Neural-network predictions for materials that may not exist:

Ti3Au on 4H-SiC(0001) by ML-r²SCAN with HSE06 band edges (remark: this method failed a lab check) -> n-SBH 1.01 eV
V2Ga5 on Ge(110) by ML-r²SCAN with HSE06 band edges (remark: this method failed a lab check) -> n-SBH 0.60 eV
AlGaN$_{2}$ (0001)–ScPd interface by ML-r²SCAN with HSE06 band edges (remark: this method failed a lab check) -> n-SBH 1.54 eV
AlN (0001)–VZn$_{3}$ interface by ML-r²SCAN with HSE06 band edges (remark: this method failed a lab check) -> n-SBH 2.53 eV
4H-SiC (000$\bar{1}$)–YPd$_{3}$ interface by ML-r²SCAN with HSE06 band edges (remark: this method failed a lab check) -> n-SBH 1.48 eV
IrSn2 on ZnO(10-10) by ML-r²SCAN with HSE06 band edges (remark: this method failed a lab check) -> n-SBH 0.04 eV
AuCu on H-terminated diamond(001) by ML-r²SCAN with HSE06 band edges (remark: this method failed a lab check) -> n-SBH 4.91 eV
6H-SiC (000$\bar{1}$)–La$_{4}$Rh$_{3}$ interface by ML-r²SCAN with HSE06 band edges (remark: this method failed a lab check) -> n-SBH 1.66 eV
Pt3Sn on Si(001) by ML-r²SCAN with HSE06 band edges (remark: this method failed a lab check) -> n-SBH 0.65 eV
α-Ga$_{2}$O$_{3}$ (0001)–TiAl$_{3}$ interface by ML-r²SCAN with HSE06 band edges (remark: this method failed a lab check) -> n-SBH -0.08 eV
N-terminated diamond (111)–AuGa interface by ML-r²SCAN with HSE06 band edges (remark: this method failed a lab check) -> n-SBH 0.60 eV
diamond (100)–LaSe interface by ML-r²SCAN with HSE06 band edges (remark: this method failed a lab check) -> n-SBH 4.26 eV
GaSb (100)–V$_{3}$Pt interface by ML-r²SCAN with HSE06 band edges (remark: this method failed a lab check) -> n-SBH 0.49 eV
Ni5Ga3 on 6H-SiC(000-1) by ML-r²SCAN with HSE06 band edges (remark: this method failed a lab check) -> n-SBH 1.02 eV
ZnO (000$\bar{1}$)–Rh interface by ML-r²SCAN with HSE06 band edges (remark: this method failed a lab check) -> n-SBH 0.18 eV
diamond (111)–CuS$_{2}$ interface by ML-r²SCAN with HSE06 band edges (remark: this method failed a lab check) -> n-SBH 3.82 eV
AlN (0001)–La$_{5}$Si$_{3}$ interface by ML-r²SCAN with HSE06 band edges (remark: this method failed a lab check) -> n-SBH 2.08 eV
InP (100)–TiIr interface by ML-r²SCAN with HSE06 band edges (remark: this method failed a lab check) -> n-SBH 0.26 eV
InGaAs$_{2}$ (001)–Mo$_{2}$S$_{3}$ interface by ML-r²SCAN with HSE06 band edges (remark: this method failed a lab check) -> n-SBH 0.01 eV
3C-SiC (100)–Rh$_{2}$P interface by ML-r²SCAN with HSE06 band edges (remark: this method failed a lab check) -> n-SBH 0.62 eV
AlGaN$_{2}$ (000$\bar{1}$)–PtIn$_{2}$ interface by ML-r²SCAN with HSE06 band edges (remark: this method failed a lab check) -> n-SBH 2.89 eV
TaSi2 on 3C-SiC(110) by ML-r²SCAN with HSE06 band edges (remark: this method failed a lab check) -> n-SBH 0.53 eV
Mo5Si3 on InP(110) by ML-r²SCAN with HSE06 band edges (remark: this method failed a lab check) -> n-SBH 0.28 eV
ZnO (10$\bar{1}$0)–TaV$_{2}$ interface by ML-r²SCAN with HSE06 band edges (remark: this method failed a lab check) -> n-SBH -0.15 eV
Ca5Ge3 on Ge(001) by ML-r²SCAN with HSE06 band edges (remark: this method failed a lab check) -> n-SBH 0.49 eV
Si (111)–PdGa$_{5}$ interface by ML-r²SCAN with HSE06 band edges (remark: this method failed a lab check) -> n-SBH 0.72 eV
Ge (111)–VSb$_{2}$ interface by ML-r²SCAN with HSE06 band edges (remark: this method failed a lab check) -> n-SBH 0.67 eV
Co on β-Ga2O3(001) by ML-r²SCAN with HSE06 band edges (remark: this method failed a lab check) -> n-SBH 0.94 eV
3C-SiC (110)–LaPd$_{5}$ interface by ML-r²SCAN with HSE06 band edges (remark: this method failed a lab check) -> n-SBH 0.63 eV
AlN (0001)–Fe$_{3}$Ge interface by ML-r²SCAN with HSE06 band edges (remark: this method failed a lab check) -> n-SBH 2.39 eV
CuAl on CdTe(110) by ML-r²SCAN with HSE06 band edges (remark: this method failed a lab check) -> n-SBH 0.11 eV
GaN (000$\bar{1}$)–TaPd$_{2}$ interface by ML-r²SCAN with HSE06 band edges (remark: this method failed a lab check) -> n-SBH 1.20 eV